Surrogate-model predictions

Formula & Symmetry & System & Method & Remark & Result \\
\hline
baddeleyite-type HfO2 & - & one Ni atom in an interstitial position paired with N at an interstitial site at nearest-neighbour distance & ML-estimated HSE06 & - & pair binding energy at total charge -3 0.75 eV \\
wurtzite GaN & - & Ca_Ga substitutional defect paired with Na on the Ga sublattice at nearest-neighbour distance & surrogate HSE06 & shallow levels aren't counted & distance of the +1/0 level below the conduction band 3 eV \\
Hf0.5Zr0.5O2 in hafnia's polar orthorhombic form, with Hf and Zr in alternate (001) planes & - & diffusing Cr interstitials, q = 0 & surrogate r2SCAN & - & hopping barrier for long-range diffusion 1.92 eV \\
wurtzite AlN & P63mc & nearest-neighbor pair of strontium at an aluminum site and hafnium substituting for aluminum & ML-predicted HSE06 & shallow levels aren't counted & +2/+1 level, VBM-referenced 0.37 eV \\